crystal	symmetry	case	method	remark	result
Zn2In2O5	Pna2_1	-	ML-r2SCAN and HSE06	-	largest shear d 4.1 pC/N
PdIn4Ti	I4/mcm	-	ML-r²SCAN	-	mean interband ε2 from 800 to 2500 nm 50.2
Ca4Mg3F14	P-62m	-	ML-HSE06	-	predicted band gap with spin-orbit coupling 9.00 eV
BiPa2O6F	Imma	-	ML-r²SCAN	-	predicted gap slope with log volume 0.00 eV
Fr2As4Se5O5	R-3	at 300 kelvin	ML-r2SCAN+rVV10	-	frequency below which heat is carried (90%) 101 cm-1
Sr10Hf2Th3Cr5Te35	Pmm2	-	ML-r2SCAN+rVV10	-	states at Fermi level 0.147 per eV per atom
In4SnMn5	P4/mmm	-	ML-r²SCAN	-	rms Fermi velocity 4.68 ×10⁵ m/s
MgCr3S4	I4/mmm	-	ML-r²SCAN	-	size of the spin polarisation at Fermi level 0.2 %
HfTiO4	P21212	-	ML-r²SCAN	-	vibrational free energy (1000 K) -200 meV/atom
Cu2ScAlS4	I-4	-	ML-r²SCAN	-	hole Frohlich coupling 1.19
a-Ta0.81Hf0.12La0.07O2.37	-	-	ML-r2SCAN with HSE06's shift	a learned potential made the glass; this method failed a lab check	refractive index at 633 nm 2.095
ZnCN2	P6_3/mmc	at 300 kelvin	ML-r²SCAN	-	lattice thermal conductivity in 100 nm grains 3.80 W/(m K)